Surrogate-model predictions

Calculations on vacancy-mediated Hf_Cd (V_Cd partner), q = 0 in zinc-blende CdTe with surrogate r2SCAN yield a migration energy of 1.32 eV.

With ML-predicted r2SCAN, we obtain for K_Ti with a neighbouring V_Ti in hcp Ti a diffusion barrier of 1.15 eV.

With surrogate HSE06, we obtain for interstitially diffusing Si, q = 0 in GaSb (zinc-blende) a migration enthalpy of 0.61 eV.

With ML-estimated HSE06, we obtain for Br(O) diffusing via V(O) carrying total charge +1 in HfSiO4 (zircon-type) a migration barrier of 4.47 eV.

Calculations on diffusion of interstitial vanadium in AlLaO3 (#167) (rhombohedral, q = +2) with ML-r2SCAN meta-GGA yield a migration barrier of 2.12 eV.

With ML-estimated r2SCAN, we obtain for the +2 state of Ca_int in bulk 2H-WSe2 a long-range migration barrier of 1.51 eV.

With ML-HSE06, we obtain for migration of interstitial B in Y2O3 (Ia-3) (bixbyite, charge +3) an activation energy for migration of 2.11 eV.

Calculations on mobile interstitial Lu carrying total charge +1 in MoS2 (P63/mmc) (bulk 2H) with estimated HSE06 yield a kinetic barrier to long-range diffusion of 1.57 eV.

Calculations on Cr migration by the interstitial mechanism in In2O3 (Ia-3) (bixbyite, charge +2) with ML-predicted r2SCAN yield an energy barrier for diffusion (excluding formation) of 1.1 eV.

Calculations on diffusing Ti interstitials carrying total charge +2 in ZnS (F-43m) (zinc-blende) with surrogate r2SCAN yield an energy barrier for diffusion (excluding formation) of 1.25 eV.

Calculations on Te_P bound to a nearest-neighbour P vacancy with charge 0 in InP (F-43m) (zinc-blende) with ML-estimated r2SCAN yield an energy barrier for diffusion (excluding formation) of 2.63 eV.

With surrogate r2SCAN, we obtain for Cd_Ta bound to a nearest-neighbour Ta vacancy in bcc Ta a rate-limiting migration barrier of 1.02 eV.

Calculations on migration of interstitial Ag in ZnSe (F-43m) (zinc-blende, charge +2) with surrogate r2SCAN yield a hopping barrier for long-range diffusion of 0.42 eV.

Calculations on diffusing P interstitials [+3] in HfO2 (Pca21) (polar orthorhombic) with ML-r2SCAN yield a long-range migration barrier of 1.44 eV.

Calculations on interstitial bismuth diffusion in GeO2 (P3121) (α-quartz, charge +5) with ML-estimated HSE06 yield a migration barrier of 1.41 eV.

With ML-r2SCAN, we obtain for Y atom at an interstitial site carrying total charge +1 in 3C-SiC a migration energy of 1.9 eV.

With ML-predicted r2SCAN, we obtain for interstitial Cr diffusion in YOF (R-3m) (rhombohedral, charge +3) a migration energy of 2.16 eV.

With ML-predicted HSE06, we obtain for the +2 state of interstitial Nb in rhombohedral LiTaO3 a migration barrier of 2.06 eV.

Calculations on the +2 state of As-site O with an adjacent As vacancy in zinc-blende AlAs with ML-estimated r2SCAN yield a hopping barrier for long-range diffusion of 2.46 eV.

With surrogate HSE06, we obtain for interstitial Ru in charge state +3 in wurtzite BeO a diffusion barrier of 2.46 eV.

Calculations on the Zn interstitial in the +2 charge state in ZrSiO4 (zircon-type) with ML-predicted r2SCAN yield a diffusion barrier of 0.07 eV.

With surrogate HSE06, we obtain for As(O) diffusing via V(O) in the +1 charge state in Sc2O3 (Ia-3) (bixbyite) an energy barrier for diffusion (excluding formation) of 2.31 eV.

Calculations on Cd interstitial, q = +2 in Al2O3 (θ-phase) with ML-predicted r2SCAN yield a hopping barrier for long-range diffusion of 0.56 eV.

With ML-HSE06, we obtain for Bi migration by the interstitial mechanism in Cu2O (Pn-3m) (cuprite, charge +5) a diffusion barrier of 1.42 eV.

With ML-r2SCAN, we obtain for Br substituting F and migrating via a F vacancy with charge -1 in fluorite CaF2 a migration energy of 2.94 eV.

Calculations on mobile interstitial Pd in the +1 charge state in GaAs (F-43m) (zinc-blende) with ML-predicted HSE06 yield a rate-limiting migration barrier of 0.28 eV.

Calculations on migration of interstitial tantalum in ZnTe (F-43m) (zinc-blende, charge +1) with ML-r2SCAN yield a rate-limiting migration barrier of 1.35 eV.

With estimated r2SCAN, we obtain for W_Si + V_Si complex [-1] in Si (diamond-cubic) a hopping barrier for long-range diffusion of 2.02 eV.

With estimated HSE06, we obtain for F_O + V_O complex in charge state +1 in rutile TiO2 a kinetic barrier to long-range diffusion of 1.85 eV.

Calculations on the 0 state of Ar_int in HfZrO4 (ordered ferroelectric) with ML-HSE06 yield an energy barrier for diffusion (excluding formation) of 1.53 eV.

Calculations on mobile interstitial C with charge -2 in Si2N2O (Cmc21) (orthorhombic) with ML-HSE06 yield an activation energy for migration of 2.19 eV.

With ML-predicted r2SCAN, we obtain for C on interstitial sites with charge +2 in Y3Al5O12 (Ia-3d) (garnet) a diffusion barrier of 1.39 eV.